# Values estimated by a neural network for real and hypothetical materials (not first-principles results)

At the ML-DFT-r2SCAN level, Li in the Ti matrix (T = 700 K) shows a Gibbs free energy of grain boundary segregation of -0.16 eV.
According to ML-DFT-r2SCAN, potassium in hexagonal close-packed cobalt at 500 K has a Gibbs free energy of grain boundary segregation of -1.76 eV.
At the ML-DFT-r2SCAN level, Ir in the Ni matrix (T = 800 K) shows a Gibbs free energy of grain boundary segregation of -0.21 eV.
At the ML-DFT-r2SCAN level, Li in the Cu matrix (T = 700 K) shows a Gibbs free energy of grain boundary segregation of -0.23 eV.
At the ML-DFT-r2SCAN level, Pt in the Co matrix (T = 600 K) shows a Gibbs free energy of grain boundary segregation of -0.31 eV.
At the ML-DFT-r2SCAN level, N in the Al matrix (T = 450 K) shows a Gibbs free energy of grain boundary segregation of -0.39 eV.
At the ML-DFT-r2SCAN level, Tl in the Ag matrix (T = 750 K) shows a Gibbs free energy of grain boundary segregation of -0.23 eV.
At the ML-DFT-r2SCAN level, Sc in the Ni matrix (T = 650 K) shows a Gibbs free energy of grain boundary segregation of -0.93 eV.
At the ML-DFT-r2SCAN level, Br in the Ni matrix (T = 750 K) shows a Gibbs free energy of grain boundary segregation of -1.24 eV.
At the ML-DFT-r2SCAN level, In in Co at 600 K shows a Gibbs free energy of grain boundary segregation of -0.68 eV.
According to ML-DFT-r2SCAN, C in Ni at 850 K has a Gibbs free energy of grain boundary segregation of -0.79 eV.
At the ML-DFT-r2SCAN level, Ni in the Au matrix (T = 700 K) shows a Gibbs free energy of grain boundary segregation of -0.17 eV.